Estimated by a model fitted to DFT

compound, functional, remark, ideal work of separation [J/m2]
D0a TaNi3(100)/hexagonal Zr(0001) stack, surrogate r2SCAN+rVV10, -, 4.42
cubic PrB6(111)/monoclinic MoO2(100) stack, surrogate r2SCAN+rVV10, -, 1.83
pyrite-type RuSe2(100)/tetragonal AgGaSe2(101) stack, surrogate r2SCAN+rVV10, -, 0.65
cubic NbC(100)/bcc Na(110) stack, surrogate r2SCAN+rVV10, -, 1.01
413 MAX phase AlTi4N3(0001)/double perovskite Ca3WO6(001) stack, surrogate r2SCAN+rVV10, this method failed a lab check: work of separation, 2.55
P6/mmm AlB2(0001) on Fm-3m ZrB12(110), surrogate r2SCAN+rVV10, -, 3.06
C-terminated W2C(110)–Ir(001) interface, surrogate r2SCAN+rVV10, "this method has passed no lab check, and failed one on pairs that react", 4.47
orthorhombic Ag3Sn(021)/bcc Nb(110) stack, surrogate r2SCAN+rVV10, -, 2.82
Pm-3m Pd3Sn(100) on Pm-3m YAg(110), surrogate r2SCAN+rVV10, -, 3.7
hexagonal YCuO2(11-22)/monoclinic Ga2O3(100) stack, surrogate r2SCAN+rVV10, -, 1.1
cubic YB12(111)/orthorhombic Cu3Ge(100) stack, surrogate r2SCAN+rVV10, -, 3.15
C15 NdMg2(100)/bcc Na(100) stack, surrogate r2SCAN+rVV10, -, 0.91